{"compound": "antifluorite Na2Te (110) on top of cubic Rb2PtCl6 (110)", "method": "ML-r²SCAN+rVV10 with HSE06 band edges", "band offset VBM(Na2Te) − VBM(Rb2PtCl6) [eV]": 2.14}
{"compound": "Pm-3m Mg3NF3(100) on I4/mmm Bi2O2Te(101)", "method": "ML-r²SCAN+rVV10 with HSE06 band edges", "band offset VBM(Mg3NF3) − VBM(Bi2O2Te) [eV]": -1.95}
{"compound": "P63/mmc Li3As(0001) on Fd-3m Si(110), fit 4", "method": "ML-r²SCAN+rVV10 with HSE06 band edges", "band offset VBM(Li3As) − VBM(Si) [eV]": -0.16}
{"compound": "F-43m AlAs(110) on R-3m Bi2Te2Se(0001)", "method": "ML-r²SCAN+rVV10 with HSE06 band edges", "band offset VBM(AlAs) − VBM(Bi2Te2Se) [eV]": -0.06}
{"compound": "R-3m KTbS2(10-14) on R-3m Bi2Te2Se(0001)", "method": "ML-r²SCAN+rVV10 with HSE06 band edges", "remark": "4f levels left out", "band offset VBM(KTbS2) − VBM(Bi2Te2Se) [eV]": -0.17}
{"compound": "cubic LiBr (110) on top of cubic AlAs (110)", "method": "ML-r²SCAN+rVV10 with HSE06 band edges", "band offset VBM(LiBr) − VBM(AlAs) [eV]": -2.90}
{"compound": "B1 NaI (100) on top of cubic GaN (100)", "method": "ML-r²SCAN+rVV10 with HSE06 band edges", "band offset VBM(NaI) − VBM(GaN) [eV]": -0.50}
{"compound": "pyrite-type RuSe2 (100) on top of antifluorite Na2O (110)", "method": "ML-r²SCAN+rVV10 with HSE06 band edges", "band offset VBM(RuSe2) − VBM(Na2O) [eV]": 0.37}